compound, symmetry, system, theory, remark, result
glassy 49.7ZnO·21.2La₂O₃·29.1SiO₂, -, -, ML-r2SCAN with HSE06's shift, a learned potential made the glass; this method failed a lab check, real part of the refractive index at 633 nm 1.895
SrVSiOsPd₃, "C2/m, #12", -, ML-r²SCAN, -, "ε″ (interband, 2 eV) 22.5"
Ta₂Al₂CaO₇(01-12) surface, "R32, #155", -, ML-r²SCAN, -, offset of occupied surface levels above the VB edge 0.416 eV
BCr₂S₄, "Fd-3m, #227", -, ML-r²SCAN, -, C11 163 GPa
Ir₇AgZn₇Al, "P-4m2, #115", -, ML-r²SCAN, -, real part of the relative permittivity at 633 nm -0.9
Zr₄ZnN₃, "P6₃/mmc, #194", -, ML-r²SCAN, -, cohesive energy per atom with spin-orbit coupling (SOC) 6.31 eV/atom
In₃LaO₆, "P2₁/m, #11", temperature: 300 K, ML-r²SCAN, -, lattice thermal conductivity 5.8 W/mK
SnGe₂Te₄, "R-3m, #166", -, ML-r²SCAN, -, small-sphere absorption in water over the 700–1350 nm range 4.29 μm²/μm³
V(110) on MgF₂(110), -, -, ML-r2SCAN+rVV10, this method failed a lab check, work of adhesion (lesser of the work of separation and twice the metal surface energy) 0.93 J/m²
Ag₅Al₂TiZrY₂, "P1, #1", -, ML-r²SCAN, -, reflectivity at 550 nm 51.1 %
CuPS₃, "C2/m, #12", -, ML-r2SCAN+rVV10 and PBEsol+U, -, highest polar LO phonon frequency 602 1/cm
In₃Ag₂RhY₃, "P-62m, #189", -, ML-r²SCAN, -, transverse elastic wave velocity v_t 2.08 km s⁻¹
Lu₂CaO₄, "P6₃, #173", -, ML-r²SCAN, -, conduction-band Fröhlich electron–phonon coupling constant 2.36
CuPt5Zn6, P2/m, -, ML-r²SCAN, -, "ε″ (interband, 1.25 eV) 16.3"
BaY2Bi6, R3m, -, ML-r2SCAN+rVV10, -, "ε″ (interband, 0.5 eV) 50"
NiSi₂O₅, "R3, #146", -, ML-r2SCAN+rVV10, -, saturation magnetisation μ_0M_s 0.012 T